All values below are estimates from a machine-learned model of what the named method would give, not calculations or measurements. Some random noise has been added.

Evaluating the solute segregation energy (energy with the dopant at its preferred interface site less that with it in the semiconductor) for substitutional Se on the Si site at the interface that Si3Ge(001) forms with amorphous Ta0.8B0.2O2.3 (remark: an idealized interface; a learned potential made the glass) with ML-predicted r2SCAN gives -1.04 eV.
We report the ML-predicted r2SCAN bulk-to-interface transfer energy (dopant energy at the best interface site minus that in the semiconductor) for Sn at a site normally held by Ge at the junction of RhGe (MnP type) and Ge(001) (remark: an idealized interface) as -0.42 eV.
When substitutional Zn on the Si site where Pt2Si (ThH2 type) meets Si(111) (remark: an idealized interface) is treated with ML-predicted r2SCAN, the best-site segregation energy is -0.7 eV.
For Ge on the Si sublattice at the interface that Si(111) forms with Bi (arsenic type) (remark: an idealized interface), the ML-predicted r2SCAN segregation energy (best interface site versus semiconductor bulk, negative values favour pile-up) is about 0.3 eV.
The dopant segregation energy (positive if the dopant prefers the semiconductor interior to every interface site) obtained with ML-predicted r2SCAN for a substitutional Mg atom at the interface between TiGe2 (C54) and Ge(111) (remark: an idealized interface) is -1.5 eV.
Within the ML-predicted r2SCAN approximation, the bulk-to-interface transfer energy (dopant energy at the best interface site minus that in the semiconductor) for the amorphous Y0.9Hf0.1O1.55/SiGe3(001) heterointerface hosting interstitial Zn (remark: an idealized interface; a learned potential made the glass) takes the value about -2.0 eV.
With the ML-predicted r2SCAN functional, the segregation energy per dopant atom for one vanadium atom in an interstitial position at the Si(001) face beneath a layer of V2C (remark: an idealized interface) works out to -2.3 eV.
Modelling In substituting for Si at the interface of ErSi on Si(110) (remark: an idealized interface) with ML-predicted r2SCAN, one finds that the bulk-to-interface transfer energy (dopant energy at the best interface site minus that in the semiconductor) is -0.35 eV.
As for the W interstitial at the plane of contact between NiSi and Ge(111) (remark: an idealized interface), the interface segregation energy (lowest-energy interface site minus semiconductor bulk site) with ML-predicted r2SCAN comes out at -2.4 eV.
For a system consisting of substitutional Al on the Si site at the interface that Si(111) forms with ErS (remark: an idealized interface), the ML-predicted r2SCAN segregation energy per atom (most stable interface position minus a position inside the semiconductor) is -0.6 eV.
In ML-predicted r2SCAN, the segregation energy (negative when the best interface site is more stable than a site inside the semiconductor) associated with an extra Li atom between lattice sites where La meets Si(001) (remark: an idealized interface) is about -0.3 eV.
Q: What is the ML-predicted r2SCAN best-site segregation energy (interface minus semiconductor interior) for the amorphous Al0.6Si0.4O1.7/Si(001) heterointerface hosting Be substituting for Si (remark: an idealized interface; a learned potential made the glass)? A: -1.00 eV.
What does ML-predicted r2SCAN give for the bulk-to-interface segregation energy of the Be-on-Si substitution placed at the Sn-on-SiGe(110) interface (remark: an idealized interface)? -0.3 eV.
In the ML-predicted r2SCAN description of a single vanadium interstitial at the boundary between Ge(001) and a film of GdSi2 (remark: an idealized interface), the bulk-to-interface segregation energy is -3.4 eV.
We report the ML-predicted r2SCAN interface segregation energy (referenced to the dopant inside the semiconductor, negative if the best interface site attracts it) for the Co interstitial at the interface that Si(001) forms with amorphous La2O3 (remark: an idealized interface; a learned potential made the glass) as 0.02 eV.
Method: ML-predicted r2SCAN; property: segregation energy (energy change on moving the dopant from inside the semiconductor to its most stable interface site); structure: an interface between amorphous Zn0.7Zr0.3O1.3 and Si(001) containing the S interstitial (remark: an idealized interface; a learned potential made the glass); value: -1.5 eV.
Estimated interface segregation energy for Hf at an interstitial site where Al meets SiGe(001) (remark: an idealized interface) (ML-predicted r2SCAN): -3.0 eV.
The value we adopt for the ML-predicted r2SCAN segregation energy (dopant energy at the best interface site minus that inside the semiconductor) of one Zn atom in an interstitial position located at the Si(111)/Y5Ge3 boundary (remark: an idealized interface) is -2.4 eV.
